Values estimated by a neural network for possibly hypothetical materials.

- Hf9Sc4Ta2V2Ir4 (P-42m): ML-DFT-r2SCAN ωp 2.01 eV
- BaPtZnSn2 (P4/nmm), neutral Zn vacancy, Zn-rich: ML-DFT-r2SCAN defect formation energy 0.79 eV
- Hf2Ti2BiSeO9 (P4/nmm, no. 129): ML-DFT-r2SCAN optical permittivity ε_opt 6.38
- RbK2CdBr5 (P-1, no. 2): ML-r²SCAN+rVV10 hole effective mass 4.5 m₀